{"compound": "tetragonal WIr5", "space_group": "P4/mmm", "method": "ML-DFT (PBEsol)", "electrical resistivity at 300 K [μΩ·cm]": 10.1}